Rough figures, taken from calculations and perturbed at random

Within approximate r2SCAN, Fe(Y) diffusing via V(Y), q = -3 in YOF (R-3m) (rhombohedral, unpaired electrons: 5) is found to have a kinetic barrier to long-range diffusion (within the (0 0 1) plane) of 3.18 eV.